Predictions of a model fitted to DFT.

## BaNa2O2 [I41/amd]
ML-r2SCAN results
zero-point vibrational energy (ZPVE): 39.5 meV atom⁻¹

## monoclinic RbPrTe<sub>2</sub> [#4]
ML-r²SCAN+rVV10 results
zero-point vibrational energy (ZPVE): 16.0 meV atom⁻¹

## orthorhombic InGaSe<sub>3</sub> [#36]
ML-r²SCAN+rVV10 results
zero-point vibrational energy (ZPVE): 26.9 meV atom⁻¹

## trigonal Th<sub>3</sub>Mn<sub>3</sub>Ge<sub>10</sub>W<sub>2</sub> [#164]
ML-r2SCAN results
zero-point vibrational energy (ZPVE): 28.6 meV atom⁻¹

## monoclinic CaTi<sub>3</sub>Si<sub>2</sub>Pb<sub>4</sub>O<sub>19</sub> [#5]
ML-r2SCAN results
zero-point vibrational energy (ZPVE): 70.5 meV atom⁻¹

## orthorhombic Sr<sub>2</sub>ZnS<sub>3</sub> [#62]
ML-r²SCAN+rVV10 results
zero-point vibrational energy (ZPVE): 32.2 meV atom⁻¹

## Ti2In5 [P4/mbm]
ML-r2SCAN results
zero-point vibrational energy (ZPVE): 24.9 meV atom⁻¹

## orthorhombic LuSeI [#59]
ML-r²SCAN+rVV10 results
zero-point vibrational energy (ZPVE): 20.4 meV atom⁻¹